Properties predicted by machine learning for real and hypothetical materials

Q: What does ML-r2SCAN give for K3CdB5O10 in P21/c, No. 14 (remark: without LO-TO splitting)?
A: The ω_max(Γ) is 1522 1/cm.

Task: estimate the ML-r2SCAN result for the potassium platinum oxide K2PtO2 in Immm, No. 71 (remark: without LO-TO splitting).
Answer: ω_max(Γ) 561 1/cm

Task: estimate the ML-r2SCAN result for the barium silver oxide BaAg2O4 in I41/a, No. 88 (remark: without LO-TO splitting).
Answer: ω_max(Γ) 596 1/cm

Task: estimate the ML-r2SCAN result for the Sc-Zr-Ga compound Sc2Zr3Ga2 in C2/m, No. 12 (remark: without LO-TO splitting).
Answer: ω_max(Γ) 233 1/cm